Estimates from a network trained on simulations for possibly hypothetical materials (not simulated directly).

formula & space group & functional & remark & highest optical phonon frequency at Γ [cm⁻¹] \\
\hline
monoclinic LaSc3S6 & P2_1/m, No. 11 & ML-r²SCAN & without LO-TO splitting & 369 \\
trigonal CaBiAgF6 & P3, No. 143 & ML-r²SCAN & without LO-TO splitting & 412 \\
tetragonal NaBa4Al2Nd8O18Cl3 & P4_2nm, No. 102 & ML-r²SCAN & without LO-TO splitting & 769 \\
cubic Ca3ZnS4 & P-43m, No. 215 & ML-r²SCAN & without LO-TO splitting & 299 \\